| Crystal | Symmetry | Functional | Longitudinal sound velocity vL [km/s] |
|---|---|---|---|
| Ru3Ga12Nb2Mg3Ba | No. 99 | ML-r2SCAN | 5.16 |
| NbSe2Br2 | No. 2 | ML-r2SCAN+rVV10 | 3.04 |
| YCu2V | Cmcm | ML-r2SCAN | 4.73 |
| YNiAuIn | F-43m | ML-r2SCAN | 3.73 |
| Ti4ZnAlN2 | P-6m2 | ML-r2SCAN | 7.96 |
| BiNi3 | No. 51 | ML-r2SCAN | 3.56 |
| Sr6BaZrB6O18 | No. 148 | ML-r2SCAN | 5.31 |
| ScAtF | No. 166 | ML-r2SCAN+rVV10 | 2.98 |
| LaAl4FeSi2Ni | No. 82 | ML-r2SCAN | 6.49 |
| WV3 | I4/mmm | ML-r2SCAN | 5.28 |
| U8TaV7SiGe7 | P4/nmm | ML-r2SCAN | 4.19 |
| Ga6Au2Ni3 | No. 166 | ML-r2SCAN | 4.23 |